Machine-learning estimates, not calculations

4H-SiC (No. 186), Cl dopant on a C site neighboring an O dopant on a C site; ML-estimated HSE06; complex binding energy ((Cl_C-O_C)^{3+} formed from Cl_C^{2+} + O_C^{1+}, energy cost of separating the pair): 0.76 eV